monoclinic YAgSnGePt (#6) was studied in ML-r2SCAN meta-GGA, where its minimum unscreened ħω_p over polarizations equals 3.8 eV.

monoclinic NaAg2TcBr8 (#10) was studied in ML-r2SCAN+rVV10, where its minimum unscreened ħω_p over polarizations equals 0.6 eV.